Predictions of a model fitted to DFT (not calculations).

crystal  symmetry  method  static dielectric constant
Sn₁₂La₄K₄Se₅S₁₅  I222  ML-r²SCAN  37.4